These calculated values have been blurred a little, so none is exact

compound  symmetry  case  theory  remark  result
3C-CSi  F-43m, no. 216  B_{Si}-P_{Si}  approximate HSE06  at or just beyond a band edge in HSE06  ε(1+/0) − Ev -0.11 eV
polar orthorhombic HfO2  Pca21, no. 29  Al_{Hf}-N_{O}  approximate HSE06  -  ε(3+/1+) − Ev 2.3 eV
Si  -  Ga_{Si}-Fe_{i}  approximate HSE06  -  ε(1+/0) − Ev 0.4 eV
low quartz (O2Si)  -  B_{Si}-Li_{i}  approximate HSE06  the host may rearrange around B_Si–Li_i(-2); some electrons of B_Si–Li_i(-2) may be the host's own; B_Si–Li_i(-2) may not be converged  ε(0/2−) − Ev 7.96 eV
OZn  -  H_{i}-H_{i}  approximate HSE06  -  ε(2+/0) − Ev 2.64 eV
corundum (Al2O3)  -  C_{Al}-Cl_{O}  approximate HSE06  C_Al–Cl_O(-2) can rearrange into a lower defect; C_Al–Cl_O(-2) has rearranged away from the named sites; C_Al–Cl_O(-3) has rearranged away from the named sites; C_Al–Cl_O can rearrange into a lower defect  ε(2−/3−) − Ev 6.15 eV
beta-N4Si3  P63/m, no. 176  Mg_{Si}-Ti_{Si}  approximate HSE06  some electrons of Mg_Si–Ti_Si(-3) may be the host's own  ε(2−/3−) − Ev 4.59 eV
AlN  -  Ca_{Al}-Ga_{Al}  approximate HSE06  -  ε(0/1−) − Ev 1.24 eV
monoclinic ordered Hf0.5Zr0.5O2  Pc, no. 7  F_{O}-Va_{O}, ordered alloy structure  approximate HSE06  -  ε(3+/2+) − Ev 2.95 eV
monoclinic O2Zr  P21/c, no. 14  Mg_{Zr}-Va_{O}  approximate HSE06  -  ε(0/1−) − Ev 4.12 eV
zinc-blende InP  F-43m  S on P's site next to interstitial H  approximate HSE06  -  ε(2+/0) − Ev 0.92 eV